Calculated results with some random noise added

At the approximate HSE06 level, substitutional O on the N sublattice beside As at a N site in wurtzite GaN shows a complex binding energy, As_N(+1) + O_N(+1) → As_N–O_N(+2) of -0.16 eV.
According to approximate HSE06, Mg on Si's site next to a vacancy of O in α-quartz SiO2 has a binding energy associated with Mg_Si(-1) + v_O(0) → Mg_Si–v_O(-1) of 2.64 eV.
At the approximate HSE06 level, Ba on Hf's site next to a vacancy of O in m-HfO2 shows a reaction energy gain for Ba_Hf(-2) + v_O(+2) → Ba_Hf–v_O(0) of 2.79 eV.
At the approximate HSE06 level, a V_C vacancy beside a phosphorus atom occupying a carbon site in 4H-SiC shows an association energy for P_C(+1) + v_C(-2) → P_C–v_C(-1) of 1.89 eV.
According to approximate HSE06, a complex of Mg substituting for Al and S substituting for N in wurtzite AlN has a binding energy (positive if they attract) (between neutral defects) of 5.46 eV.
At the approximate HSE06 level, a complex of the Ag-on-Cd substitution and an extra H atom between lattice sites at nearest-neighbour separation in zinc-blende CdTe shows a neutral-state association energy of 1.55 eV.
At the approximate HSE06 level, Sn on the Si site next to a V_Si vacancy in diamond cubic Si (Fd-3m) (remark: the host may rearrange around v_Si(-2)) shows an energy lowering upon pairing, Sn_Si(0) + v_Si(-2) → Sn_Si–v_Si(-2) of 1.95 eV.
According to approximate HSE06, P occupying one Si site and one B atom in place of a host Si atom on neighbouring sites in beta-Si3N4 (remark: some electrons of B_Si–P_Si(-4) may be the host's own; B_Si–P_Si(-4) may not be converged; some electrons of P_Si(-3) may be the host's own) has a binding energy (positive if they attract) (B_Si(-1) + P_Si(-3) → B_Si–P_Si(-4)) of -1.72 eV.
According to approximate HSE06, the Sn_Ga-V_Zn complex in InGaZnO4 (P2/m) (an ordered alloy) (remark: the host may rearrange around Sn_Ga–v_Zn(+2); a lower state of Sn_Ga–v_Zn(+2) may be missing; the host may rearrange around v_Zn(+1); a lower state of v_Zn(+1) may be missing) has an association energy for Sn_Ga(+1) + v_Zn(+1) → Sn_Ga–v_Zn(+2) of 0.06 eV.
At the approximate HSE06 level, S substituting for O adjacent to Li at an interstitial site in β-Ga2O3 shows a binding energy (positive if they attract) (S_O(+2) + Li_i(+1) → S_O–Li_i(+3)) of -0.22 eV.
According to approximate HSE06, the Al_Zr-La_Zr pair in baddeleyite (ZrO2) (remark: the host may rearrange around Al_Zr–La_Zr(0)) has a complex binding energy, Al_Zr(0) + La_Zr(0) → Al_Zr–La_Zr(0) of 2.14 eV.
According to approximate HSE06, a complex of Hf substituting for Al and a vacant O site at nearest-neighbour separation in α-Al2O3 has a binding energy of the +3 complex of -1.12 eV.
At the approximate HSE06 level, a nearest-neighbor pair of a Si_As substitution and an O atom occupying an As site in zinc-blende GaAs (F-43m) (remark: the host may rearrange around O_As–Si_As(-2); the host may rearrange around O_As(-1)) shows a reaction energy gain for O_As(-1) + Si_As(-1) → O_As–Si_As(-2) of -0.13 eV.
At the approximate HSE06 level, a Ti_Hf substitution next to an extra, interstitial hydrogen atom in Hf0.5Zr0.5O2 in hafnia's polar orthorhombic form, with Hf and Zr in alternate (001) planes (remark: the host may rearrange around Ti_Hf(+2)) shows a binding energy with the Fermi level at the host's own trapped hole's level of -0.02 eV.